Ag2SeS3 (Cc), Se migration by the interstitial mechanism, charge: 2, path: the easiest by ML-HSE06 on a learned potential's paths => migration barrier 0.44 eV
barium calcium fluoride (BaCaF4) (Cmc21, no. 36), interstitial F diffusion, ion charge: -1, path: the easiest by ML-r²SCAN+U on a learned potential's paths => migration barrier 0.37 eV
Ca5Sn2As6 (Pbam), Ca migration by the interstitial mechanism, charge: 2, path: the easiest by ML-HSE06 on a learned potential's paths => migration barrier 0.72 eV
nickel manganese oxide (Ni2MnO4) (I41/acd, no. 142), V_O migration, ion charge: -2, path: the easiest by ML-HSE06 on a learned potential's paths => migration barrier 1.20 eV
K2CrO4 (I4/mmm), K migration by the vacancy mechanism, charge: 1, path: the easiest by ML-HSE06 on a learned potential's paths => migration barrier 0.66 eV
CeMo2SbO9 (C2/c, no. 15), V_Ce migration, ion charge: 2, path: the easiest by ML-r²SCAN+U on a learned potential's paths => migration barrier 2.21 eV
rubidium indium antimonide (Rb3InSb2) (Ibam, no. 72), interstitial Rb diffusion, ion charge: 3, path: the easiest by ML-r²SCAN+rVV10 on a learned potential's paths => migration barrier 0.22 eV
Ag2TeSeS2 (Cc, no. 9), interstitial S diffusion, path: the easiest by ML-HSE06 on a learned potential's paths => migration barrier 0.53 eV
lanthanum tin arsenide (La5Sn2As) (I4/mcm, no. 140), interstitial As diffusion, ion charge: 2, path: the easiest by ML-r²SCAN+rVV10 on a learned potential's paths => migration barrier 0.96 eV
titanium tungsten carbide (TiW4C5) (R-3m, no. 166), interstitial Ti diffusion, path: the easiest by ML-r²SCAN on a learned potential's paths => migration barrier 1.46 eV
Bi3S2 (Aem2), S migration by the interstitial mechanism, charge: -2, path: the easiest by ML-r²SCAN+rVV10 on a learned potential's paths => migration barrier 0.55 eV
strontium manganese oxide (Sr2MnO4) (I41/acd, no. 142), V_Sr migration, ion charge: 2, path: the easiest by ML-HSE06 on a learned potential's paths => migration barrier 2.05 eV
lead silver selenide (PbAgSe2) (P4/mmm, no. 123), V_Ag migration, ion charge: 2, path: the easiest by ML-r²SCAN+rVV10 on a learned potential's paths => migration barrier 0.77 eV
Pt-Ga-Sn compound PtGaSn (P4/nmm, no. 129), interstitial Pt diffusion, path: the easiest by ML-r²SCAN on a learned potential's paths => migration barrier 0.97 eV
Sc-Ti-Pd compound ScTi2Pd4 (I4/mmm, no. 139), V_Pd migration, path: the easiest by ML-r²SCAN on a learned potential's paths => migration barrier 0.86 eV
Cs2BeAlTiO4(AsO4) (P21, no. 4), V_O migration, ion charge: -2, path: the easiest by ML-HSE06 on a learned potential's paths => migration barrier 0.68 eV
neodymium copper germanide (Nd3CuGe2) (Pnma, no. 62), V_Nd migration, path: the easiest by ML-r²SCAN on a learned potential's paths => migration barrier 1.10 eV
LiInSeS (F-43m), In migration by the interstitial mechanism, charge: 1, path: the easiest by ML-HSE06 on a learned potential's paths => migration barrier 0.65 eV
TlGa3(BO3)4 (R-3c), Tl migration by the interstitial mechanism, charge: 2, path: the easiest by ML-HSE06 on a learned potential's paths => migration barrier 0.77 eV
SmAl4C3N (C2/m), C migration by the vacancy mechanism, charge: 2, path: the easiest by ML-HSE06 on a learned potential's paths => migration barrier 2.42 eV
zinc sulfide (ZnS) (P63mc, no. 186), V_Zn migration, ion charge: 2, path: the easiest by ML-HSE06 on a learned potential's paths => migration barrier 1.21 eV
dysprosium molybdenum oxide (Dy2MoO6) (C2/c, no. 15), V_Mo migration, ion charge: 3, path: the easiest by ML-HSE06 on a learned potential's paths => migration barrier 2.22 eV
silver aluminum oxide (AgAlO2) (I-42d, no. 122), V_Ag migration, ion charge: 1, path: the easiest by ML-r²SCAN+rVV10 on a learned potential's paths => migration barrier 0.27 eV
manganese oxide (Mn6O) (P-31c, no. 163), V_O migration, path: the easiest by ML-r²SCAN on a learned potential's paths => migration barrier 1.64 eV